Estimates, from a fitted model

compound | ML-estimated static permittivity
In2FeF9: 7.3
Tb2CeTiNbO9: 32
BeSiO3 (space group R-3c): 7.6
PbTi0.39Sn0.61O3: 661
Ba3FeNb2O9: 38
Sc0.82In0.18N: 41
Ba2Yb0.4Ce0.018Dy0.6NbO6.04 (space group I4/m): 35
Ba3Lu2Ni5O11: 18